Neural-network predictions for materials that may not exist (not simulated directly):

Formula  Symmetry  Functional  Reflectance (650 nm) [%]
YPd3Au4  #139  ML-r²SCAN  55
Sc10NiSn8Pt  #123  ML-r²SCAN  50
La2Pt3ZnN4  P-4m2  ML-r²SCAN  36
Y2FeGa3Al4  #115  ML-r²SCAN  56
ZrZnGe  #189  ML-r²SCAN  52
Hf4Al11Ge  #62  ML-r²SCAN  59
LaIr2GaP  #164  ML-r²SCAN  47
Ba3MgTiBi17  #189  ML-r2SCAN+rVV10  61
Ca4In3Cu2Ni5  P1  ML-r²SCAN  59
La4YAg  #123  ML-r²SCAN  63
La2Au4ZnSb3  P-4m2  ML-r²SCAN  53
BaPtIn  #189  ML-r²SCAN  54
BaAg4In2Al  R-3m  ML-r²SCAN  64
HfZrOAg  #99  ML-r²SCAN  52
Sc4N3F2  #12  ML-r²SCAN  7
Ce11CrB8  #10  ML-r²SCAN  55
W4MnCo6Si  #166  ML-r²SCAN  59
AuSnP2  #12  ML-r²SCAN  51
Mg2PdNi5  I4/mmm  ML-r²SCAN  65
Y6MnS8  #225  ML-r²SCAN  41
Ti2PS2  #166  ML-r2SCAN+rVV10  38
Mg2Ga7Al2  #160  ML-r²SCAN  84
Ca2YPt6  #12  ML-r²SCAN  58
BaPt8  #139  ML-r²SCAN  68